Machine-learning estimates, not calculations

Within ML-r2SCAN+rVV10, Ra(100) covered by Tm(0001) is found to have a work of interfacial separation of 1.12 J/m².

Li(110) on HfSi(210) (FeB structure) was studied in ML-r2SCAN+rVV10 (remark: this method has passed no lab check, and failed one on pairs that react), where its work of separation (WoS) equals 1.76 J/m².

TiSi(110) covered by Co2Si(001) was studied in ML-r2SCAN+rVV10, where its work of interfacial separation equals 4.31 J/m².

Within ML-r2SCAN+rVV10, Si3Ge(112) [diamond structure (110)] covered by Cu3VS4(110) is found to have a work of interfacial separation of 1.25 J/m².